Surrogate-model predictions

ML-estimated r²SCAN+rVV10 run on Ti5Se4(100) (I4/m) on top of AlAs(110) (F-43m) (remark: this method failed a lab check: work of separation) finished: ideal work of separation = 0.39 J/m^2
ML-estimated r²SCAN+rVV10 run on Ni(111) (Fm-3m) on top of InSb(100) (F-43m) (remark: this method failed a lab check: work of separation) finished: ideal work of separation = 2.28 J/m^2